Machine-learning estimates, not calculations

bixbyite Sc2O3, extra, interstitial C atom beside a F_O substitution
functional: ML-predicted HSE06
charge-neutral pair binding energy: 2.02 eV

In2O3, +1 state of the Re_In-V_In pair, bixbyite
functional: ML-estimated r2SCAN
migration barrier: 3.27 eV

HfO2 (Pca21), F on O's site next to interstitial vanadium (V, which isn't a vacancy)
functional: ML-predicted HSE
Eb ((F_O–vanadium_i)^{•} formed from F_O^{•} + vanadium_i^{×}, energy cost of separating the pair): 0.08 eV

hexagonal La2O3, nearest-neighbor pair of an oxygen interstitial and antimony in place of one lanthanum atom
functional: ML-HSE06
binding energy of the -2 complex: 0.73 eV

zircon, ZrSiO4, Cl_O-N_i pair
functional: ML-estimated HSE06
remark: shallow levels aren't counted
transition level above valence band (-1/-2): 6.32 eV

anatase TiO2 (I41/amd), Mg occupying one Ti site in the first coordination shell of B occupying one Ti site
functional: estimated HSE06
remark: shallow levels aren't counted
0/-1 ionization level above the VBM: 1.09 eV

2H-MoS2, N_S-V_S pair
functional: ML-HSE06
remark: shallow levels aren't counted
thermodynamic +1/0 level above the valence band: 0.25 eV

Al2O3 (C2/m), Mo interstitial with charge +4, θ-phase
functional: ML-r2SCAN
migration barrier: 1.73 eV

bulk hexagonal BN, Ge at a site normally held by B and Si substituting for B on neighbouring sites
functional: surrogate HSE06
energy released by the reaction Ge_B(-1) + Si_B(0) → Ge_B–Si_B(-1): 0.54 eV

m-ZrO2, F interstitial beside substitutional C on the Zr sublattice
functional: ML-HSE06
remark: shallow levels aren't counted
ε(-1/-3) measured down from the conduction band edge: 0.81 eV

zinc-blende ZnS, interstitial Cr atom next to Sr at a site normally held by Zn
functional: estimated HSE06
remark: shallow levels aren't counted
transition level for 0/-1 relative to the VBM: 3.26 eV

alpha-quartz SiO2 (P3221), interstitial Cu next to interstitial H
functional: estimated HSE06
energy lowering upon pairing, Cu_i(-1) + H_i(-1) → Cu_i–H_i(-2): -0.35 eV

cuprite Cu2O, Sb_Cu-Ta_Cu pair
functional: ML-estimated HSE06
remark: shallow levels aren't counted
(+2/+1) level measured from the valence band maximum: 1.18 eV

β-Si3N4, nearest-neighbour configuration of substitutional I on the N site and the B-on-Si substitution
functional: ML-estimated HSE06
charge-conserving binding energy for B_Si(-1) + I_N(0) → B_Si–I_N(-1): 1.32 eV

silicon, nearest-neighbor pair of a Li_i interstitial and an extra, interstitial Fe atom
functional: surrogate HSE06
remark: shallow levels aren't counted
transition level below conduction band (+2/+1): 0.83 eV

wurtzite ZnO, interstitial In atoms in the +3 charge state
functional: estimated r2SCAN
migration energy: 1.11 eV

4H-SiC, first-neighbour pair formed by an interstitial Cl atom and P on the C sublattice
functional: estimated HSE06
neutral complex dissociation energy: 2.04 eV

hafnon, HfSiO4, interstitially diffusing Ni in the +1 charge state
functional: ML-r2SCAN
activation energy for migration: 0.47 eV

wurtzite BeO, N_O-Co_i complex
functional: surrogate HSE06
binding energy evaluated at the valence band's top: -0.89 eV

crystalline InGaZnO4, with Ga and Zn ordered in rows, complex of a Be_Zn substitution and an extra, interstitial K atom
functional: ML-estimated HSE06
remark: shallow levels aren't counted
transition level above valence band (+2/+1): 0.04 eV

germanium, nearest-neighbor pair of a Li interstitial and O in place of one Ge atom
functional: estimated HSE06
remark: shallow levels aren't counted
(+1/0) level measured from the valence band maximum: 0.41 eV

SiGe, ordered as zinc blende (the real alloy is random), nearest-neighbor pair of a V_Si vacancy and Mg substituting for Si
functional: surrogate HSE06
association energy for Mg_Si(0) + v_Si(+1) → Mg_Si–v_Si(+1): 0.98 eV

C (Fd-3m), Te on C's site next to interstitial Li
functional: surrogate HSE06
fixed-charge binding energy (q = +1): 2.05 eV

rock-salt TiC, Mg on Ti moving with a neighbouring V_Ti
functional: estimated r2SCAN
migration enthalpy: 4.9 eV

GaP, N_int, q = +1, zinc-blende
functional: ML-r2SCAN
migration energy: 1.43 eV

GaN (P63mc), N-site O with an adjacent N vacancy [+4], wurtzite
functional: ML-HSE06
migration energy: 2.28 eV

zinc-blende ZnTe, substitutional Ni on the Zn site and Cl on the Te sublattice on neighbouring sites
functional: surrogate HSE06
binding energy (positive if they attract) (Cl_Te(+1) + Ni_Zn(-1) → Cl_Te–Ni_Zn(0)): 0.75 eV

HfZrO4 (Pc), nearest-neighbor pair of interstitial carbon and substitutional copper on the hafnium sublattice, an ordered alloy
functional: surrogate HSE06
remark: shallow levels aren't counted
-3/-5 charge-state transition energy above the VBM: 4.38 eV

rutile SnO2 (P42/mnm), first-neighbour pair formed by an extra C atom between lattice sites and Hf on the Sn sublattice
functional: estimated HSE06
binding energy for E_F pinned at mid-gap: 0.56 eV

rock-salt MgO, Na_Mg-Nb_Mg complex
functional: estimated HSE06
stabilization energy of the pair in Na_Mg(-1) + Nb_Mg(+3) → Na_Mg–Nb_Mg(+2): 1.25 eV

Si2N2O (Cmc21), single Al atom replacing Si adjacent to substitutional Mo on the Si site
functional: surrogate HSE06
pair binding energy for a Fermi level at the conduction band's bottom: -1.03 eV